Estimates, from a fitted model

Columns: ML-estimated band gap [electron volts]; ML-estimated mean atomic volume [Å³]; ML-estimated melting point [K]; ML-estimated highest zone-centre phonon frequency [cm-1]
K₂SnCl₆O₁₈: 5.96 15.8 485 1087
Dy2HfSiO7: 5.91 12.4 2313 999
Li0.5Na1.5MgSn: 0.43 26 901 321
Ti₀.₀₂Tl₂Si₀.₉₈F₆: 5.38 17.2 632 749
InAs₀.₁₃Sb₀.₈₇: 0.13 33 833 202
Al₀.₄₁Ga₀.₀₀₂In₀.₀₄₈Fe₀.₅₄N: 1.39 10.9 1890 785
LiP₄BrO₆: 5.26 16.1 676 1165
Rb₂NbNaSe₄: 2.42 33 1015 319
O3PY: 5.69 13.5 1514 986
Li3Al0.9In0.1P2: 2.52 16.5 1445 467
NdGa₃S₆: 2.67 22 1354 403
Be₀.₅₄Cd₀.₄₆Te: 2.54 27 1232 460
VFeTe2O8: 2.09 13.2 1034 884
PrNbN₂O: 1.78 13.0 2014 824
Bi₂₄.₆₆As₀.₃₄FeO₃₉: 2.79 16.2 1131 660
TaAgS₂O₇ [Cmcm]: 3.63 13.7 966 1188
SnSeO: 1.49 19.6 1160 538
Na₀.₂₉K₀.₇₁AsSe₂: 1.92 29 691 280
Cs₂Mo₃As₄O₂₀: 2.98 15.3 1070 1083
CsZnInSe₃ [Cmcm]: 2.53 31 1143 252
KGe2P3: 1.47 24 1021 421
NaZn₂BiCl₂O₃: 3.52 18.3 1027 668
MgBi0.2Sb1.8Se4 [C2/m]: 0.94 26 935 258
SbTe₂H₁₂C₆Cl₃: 2.59 14.5 437 2913